Within ML-r2SCAN, amorphous Co₇₄Zr₁₇Ni₉ (at.%) (remark: a learned potential made the glass) is found to have a formation energy of -0.02 eV/atom.